Estimates, from a fitted model

ML-estimated a lattice parameter [nm]
TbSi3Pd (space group Pm-3m) | 0.4215
K7Y2B15PbO30 (space group R32) | 1.325
ZnMgS4C4N4 (space group I-4) | 1.190
gadolinium zinc germanide (Gd5ZnGe3) (space group P6_3/mcm) | 0.850
DyAlAu2 intermetallic (space group Fm-3m) | 0.676
K2TiH6 (space group P-3m1) | 0.648
lanthanum indium chloride (La6InCl10) (space group P4_1) | 0.932
GdSnPd2 intermetallic (space group Fm-3m) | 0.665
NaTl2FeF6 (space group Fm-3m) | 0.827
CeZnPd2 intermetallic (space group Fm-3m) | 0.5768